Surrogate-model predictions

Nd$_{2}$O$_{3}$(01-11)/MgH$_{2}$(100) | surrogate r2SCAN+rVV10 | ideal work of separation: 1 J/m²
Sn(110)/TiTe$_{2}$(0001) | surrogate r2SCAN+rVV10 | ideal work of separation: 0.5 J/m²
Ta$_{2}$C(10-10)/ZnSiN$_{2}$(010) | surrogate r2SCAN+rVV10 (remark: this method failed a lab check: work of separation) | ideal work of separation: 3.5 J/m²
Fm-3m Au(111) on Pn-3m Ag2O(100) | surrogate r2SCAN+rVV10 (remark: this method failed a lab check: work of separation) | ideal work of separation: 1.7 J/m²
VIr$_{3}$(100)/ScTe(10-11) | surrogate r2SCAN+rVV10 | ideal work of separation: 3.8 J/m²
P63/mmc ScTe(10-10) on Im-3m Fe(110) | surrogate r2SCAN+rVV10 | ideal work of separation: 1.5 J/m²
Ir$_{2}$P(100)/VIr$_{3}$(111) | surrogate r2SCAN+rVV10 | ideal work of separation: 5.4 J/m²
P-31m Ta2N(10-10) on Im-3m Cs(110) | surrogate r2SCAN+rVV10 | ideal work of separation: 0.9 J/m²
I41/amd Mo2N(001) on R-3m Ba3Nb2O8(0001) | surrogate r2SCAN+rVV10 (remark: this method failed a lab check: work of separation) | ideal work of separation: 0.7 J/m²
P6322 Ni3N(10-11) on Pnma PtSi(011) | surrogate r2SCAN+rVV10 | ideal work of separation: 3.9 J/m²
V(100)/ZrAl$_{3}$(001) | surrogate r2SCAN+rVV10 | ideal work of separation: 3.7 J/m²
Pm-3m ErMg(110) on P42/mnm CrO2(110) | surrogate r2SCAN+rVV10 | ideal work of separation: 4.6 J/m²
P42/n Nb3Si(100) on Pnma HfSi(210) | surrogate r2SCAN+rVV10 | ideal work of separation: 3.7 J/m²
MnPd(110)/Ta(111) | surrogate r2SCAN+rVV10 | ideal work of separation: 3.9 J/m²
hexagonal MoTe$_{2}$(0001)/PtS(100) | surrogate r2SCAN+rVV10 | ideal work of separation: 0.9 J/m²
Ca$_{4}$P$_{2}$O(001)/Sr$_{3}$SiO(010) | surrogate r2SCAN+rVV10 | ideal work of separation: 0.9 J/m²
Y(0001) deposited on Zr-terminated ZrB$_{2}$(0001) | surrogate r2SCAN+rVV10 (remark: this method has passed no lab check, and failed one on pairs that react) | ideal work of separation: 2.9 J/m²
Ti$_{3}$SiC$_{2}$(0001)/Cu(100) | surrogate r2SCAN+rVV10 | ideal work of separation: 4.3 J/m²
Mo$_{2}$C(010)/Ta(111) | surrogate r2SCAN+rVV10 | ideal work of separation: 5.5 J/m²
P-31c Ti6O(10-10) on P63mc BeO(10-10) | surrogate r2SCAN+rVV10 (remark: this method failed a lab check: work of separation) | ideal work of separation: 1.7 J/m²
BaTe(100)/monoclinic BiVO$_{4}$(010) | surrogate r2SCAN+rVV10 | ideal work of separation: 0.9 J/m²
La(111) deposited on CaMoO$_{4}$(001) | surrogate r2SCAN+rVV10 (remark: this method failed a lab check: a work of adhesion's change between two substrates) | ideal work of separation: 1.9 J/m²
V(111)/TeO$_{3}$(01-12) | surrogate r2SCAN+rVV10 (remark: this method failed a lab check: work of separation) | ideal work of separation: 8.4 J/m²
HoRh(110)/Nb$_{5}$Se$_{4}$(100) | surrogate r2SCAN+rVV10 | ideal work of separation: 1.5 J/m²
Ni$_{3}$P(110)/Ag(100) | surrogate r2SCAN+rVV10 | ideal work of separation: 2.1 J/m²
PtGe(011)/Sr(10-10) | surrogate r2SCAN+rVV10 | ideal work of separation: 2.2 J/m²
V$_{3}$B$_{2}$(100)/Hf$_{3}$AlN(021) | surrogate r2SCAN+rVV10 | ideal work of separation: 4.9 J/m²
LiI(100)/PbSe(100) | surrogate r2SCAN+rVV10 | ideal work of separation: 0.5 J/m²
WC(11-20)/hexagonal NbN(10-10) | surrogate r2SCAN+rVV10 | ideal work of separation: 3.3 J/m²
Ir(001) deposited on ZnWO$_{4}$(010) | surrogate r2SCAN+rVV10 (remark: this method failed a lab check: a work of adhesion's change between two substrates) | ideal work of separation: 1.1 J/m²
TiN(100)/NiSb(10-11) | surrogate r2SCAN+rVV10 | ideal work of separation: 2 J/m²
Fm-3m Au(110) on R-3c InF3(10-14) | surrogate r2SCAN+rVV10 (remark: this method failed a lab check: work of separation) | ideal work of separation: 0.8 J/m²